Compound & Space group & Case & Functional & Remark & Result \\
\hline
amorphous Si–Sb–Te–Se (9 at.% Si, 47 at.% Sb, 6 at.% Te and 38 at.% Se) & - & - & ML-r2SCAN+D3 & a learned potential made the glass & formation energy -0.11 eV atom⁻¹ \\
MoTc2Sb & P4/mmm & (001) surface & ML-PBEsol & - & surface energy per unit area 1.27 J/m^2 \\
Fe (110) coating on orthorhombic perovskite-type LaScO3 (001) & - & - & ML-r2SCAN+rVV10 with HSE06 band edges & - & electron barrier height 1.89 eV \\
amorphous As29Sb7Ge4Te45S15 & - & - & ML-HSE06 & a learned potential made the glass & predicted E_g excluding tail states 1.51 eV \\
ScPd2Sn & Fm-3m & (331) surface & ML-r²SCAN & - & surface energy per unit area 1.34 J/m^2 \\
Cr3Ga/SiGe (110) interface & - & - & ML-r2SCAN with HSE06 band edges & this method failed a lab check & electron barrier height 0.59 eV \\
CsKZn2As2 & P-3m1, trigonal & - & ML-r2SCAN+rVV10 & - & formation energy per atom -0.59 eV atom⁻¹ \\
MnO(PO4) & P-1 & - & ML-r2SCAN+U & - & hole mass 2.99 m₀ \\
Ti5Ge3 on AlP(110) & - & - & ML-r²SCAN & - & interface energy 0.62 J/m^2 \\
BiAl0.75Sc0.25O3/LaAlO3 on SrTiO3(001) & - & - & an ML model of a dielectric-dependent hybrid+SOC & this method failed a lab check & E_c(LaAlO3) - E_c(BiAl0.75Sc0.25O3) 1.57 eV \\
TiF4 & P-1, triclinic & T = 300 K & ML-r²SCAN & - & isotopically pure lattice thermal conductivity 1.30 W/mK \\
Sr2SnTe2O2 & P2_1/m, monoclinic & (012) face, from the bulk band edges & ML-HSE06 & - & valence band maximum below the vacuum level 4.94 eV \\